Values estimated by a neural network (not calculations):

ML-HSE06 with spin-orbit coupling run on CaMg2N2 (P-3m1) finished: estimated band gap = 3.20 eV